Within ML-r2SCAN meta-GGA, Li3WN3 [Cc] is found to have a shear modulus of 47.8 GPa. BaGe(BO3)2 [R-3] was studied in ML-r2SCAN meta-GGA (remark: without LO-TO splitting), where its highest optical phonon frequency at Γ equals 1258 cm⁻¹. Within ML-r2SCAN meta-GGA, the Si impurity in Ni at T = 700 K is found to have a GB segregation free energy of -0.39 eV. Y0.51Si0.49O1.248N0.332 glass was studied in ML-r2SCAN meta-GGA (remark: a learned potential made the glass), where its formation energy per atom (ΔEf) equals -2.96 eV per atom. the junction between In0.625Ga0.375As0.5625P0.4375 and GaAs (substrate: GaAs(001)) was studied in ML-HSE06 + SOC (remark: this method failed a lab check), where its conduction band step from In0.625Ga0.375As0.5625P0.4375 to GaAs equals 0.25 eV. Within ML-r2SCAN with HSE06's shift, P0.57Si0.43O1.662N0.415 glass (remark: a learned potential made the glass; this method failed a lab check) is found to have an estimated Eg (Tauc) of 6.06 eV. Within ML-r2SCANh, KGeAsS [Pca21] (remark: without LO-TO splitting) is found to have a highest optical phonon frequency at Γ of 376 cm⁻¹. P63/mmc Co(10-10) on F-43m InP(110) was studied in ML-r2SCAN+rVV10 with HSE06 band edges (remark: this method failed a lab check), where its n-type barrier height equals 0.26 eV. ScNi3Cu2 [P6/mmm] was studied in ML-r2SCAN meta-GGA, where its formation energy equals -0.21 eV per atom. a 1L MoS2 channel with an a-Ta0.6Ge0.4O2.3 dielectric was studied in ML-r2SCAN with hybrid band edges (remark: a learned potential made the glass; this method failed a lab check), where its electron injection barrier equals 1.30 eV. CaAg2GeO4 [I222] was studied in ML-r2SCAN+rVV10, where its compression modulus equals 96 GPa. Ge18As7Se75 glass was studied in ML-r2SCAN+D3 (remark: a learned potential made the glass), where its formation energy per atom (ΔEf) equals -0.09 eV per atom. Within ML-r2SCAN+rVV10 with HSE06 band edges, NbC (100) deposited on Sr3SiO5 (110) (remark: this method failed a lab check) is found to have an n-type barrier height of 2.90 eV. Within ML-HSE06 hybrid DFT, RbNpSnI6 [C2/c] is found to have a formation energy of -1.20 eV per atom. Within ML-r2SCAN meta-GGA, the (312) surface of CaTiPd6 [P4/mmm] is found to have a H2O adsorption energy (r2SCAN) of -0.85 eV. Within ML-r2SCAN meta-GGA, GdCuHfSe4(110) surface [P4122] is found to have an ionisation energy of 5.27 eV. CuPd(110) on ZnTiO3(0001) (ilmenite structure) was studied in ML-r2SCAN+rVV10 with HSE06 band edges, where its n-type barrier height equals 2.31 eV. Au(10-10) surface [P63/mmc] was studied in ML-r2SCAN meta-GGA, where its vacuum work function equals 5.12 eV. the junction between GaAs0.6875P0.3125 and Al0.5625Ga0.4375As0.75P0.25 (substrate: GaP0.6875Sb0.3125(001)) was studied in ML-HSE06 + SOC (remark: this method failed a lab check), where its conduction band step from GaAs0.6875P0.3125 to Al0.5625Ga0.4375As0.75P0.25 equals 0.02 eV. A neutral cesium-site vacancy in Cs6Zr3NiBi6P2 [P-1] (under cesium-rich conditions) was studied in ML-r2SCAN meta-GGA, where its formation energy E_f equals 1.82 eV. Rb2PbMgBr6 [P21/c] was studied in ML-r2SCAN+rVV10, where its effective mass (holes) equals 1.45 m0. Ba9In5Ga3O21 [P-6] (temp. 300 K) was studied in ML-r2SCAN meta-GGA, where its isotope-pure lattice thermal conductivity (LTC) equals 1.69 W/mK. the junction between NaNbO3 and LaAlO3 (substrate: BaTiO3(001)) was studied in an ML model of a dielectric-dependent hybrid + SOC (remark: this method failed a lab check), where its conduction band step from NaNbO3 to LaAlO3 equals 2.03 eV. Within ML-r2SCAN meta-GGA, Ti3Ni2Ga3 [P3m1] is found to have a shear modulus of 72 GPa.